Compound	Space group	Functional	Valence-band density-of-states effective mass [m₀]
Np3Co2O7	Cc, no. 9	ML-r2SCAN+U	12
SrGe2Se6S	I4/mmm, no. 139	ML-r2SCAN+rVV10	2.5
Cs4Rb4SeN9O5F	Imm2, no. 44	ML-r2SCAN+rVV10	9
Cs2CoGa2O6	C2/m, no. 12	ML-r2SCAN+U	6
CrS2	P63/mmc	ML-r2SCAN+rVV10	3.7
Fr6Li2Ga3AgF18	P6_3mc, no. 186	ML-DFT-r2SCAN	38
barium tetrafluorostannate	Pmn2_1, no. 31	ML-r2SCAN+U	5
HgS3Cl	Pmna, no. 53	ML-DFT-r2SCAN	2.9
CsLiCdSe2	I-4m2, no. 119	ML-r2SCAN+rVV10	2.1
CdY2O(PO4)2	Pnma	ML-r2SCAN+U	7
BiMo2F11	Ibam, no. 72	ML-r2SCAN+U	9
Cd2BaO3	Imm2, no. 44	ML-DFT-r2SCAN	2.2
SrLi3(NI4)3	Imma	ML-r2SCAN+U	2.7
SrMn(CO3)2	P2_1, no. 4	ML-r2SCAN+U	14
Zr2VS6	P4_2/mnm, no. 136	ML-r2SCAN+U	2.3
K2DyUO6	Fm-3m, no. 225	ML-DFT-r2SCAN	11